| crystal | symmetry | method | average imaginary part of the interband relative permittivity (800–2500 nm) |
|---|---|---|---|
| AsBa2Ir3Sb3Zn | Cmm2 | ML-r2SCAN meta-GGA | 26 |
| V5B2P | I4/mcm | ML-r2SCAN meta-GGA | 46 |